Learned estimates of DFT results for known or invented materials

1. Sr2Ir3PtSb4 (space group P-4m2): ML-r²SCAN interband ε2 (1.5 eV) 17.0
2. MgPdAs (space group Pmmn): ML-r²SCAN interband ε2 (1.5 eV) 8.4
3. W2RhGe3 (space group P4mm): ML-r²SCAN interband ε2 (1.5 eV) 25.8
4. AuRu3 (space group Fm-3m): ML-r²SCAN interband ε2 (1.5 eV) 53.0
5. Ga3AgZn2 (space group Pm): ML-r²SCAN interband ε2 (1.5 eV) 34.5
6. V5Cr4 (space group I4/mmm): ML-r²SCAN interband ε2 (1.5 eV) 21.6
7. Sc2AgY3 (space group P4mm): ML-r²SCAN interband ε2 (1.5 eV) 18.8
8. Mg2Rh2B (space group Immm): ML-r²SCAN interband ε2 (1.5 eV) 12.7